ML estimates for known or invented materials

ML-r²SCAN + spin-orbit coupling run on TlNaTeO₄ (space group #8) finished: SOC-induced conduction-band spin splitting = 20.1 meV
ML-r²SCAN + spin-orbit coupling run on SnCs₂Rb₂I₆ (space group #12) finished: SOC-induced conduction-band spin splitting = 0.0 meV
ML-r²SCAN + spin-orbit coupling run on Hf₃Mg₂O₈ (space group #12) finished: SOC-induced conduction-band spin splitting = 0.0 meV
ML-r²SCAN + spin-orbit coupling run on CdGe2I6 (space group R-3) finished: SOC-induced conduction-band spin splitting = 0.0 meV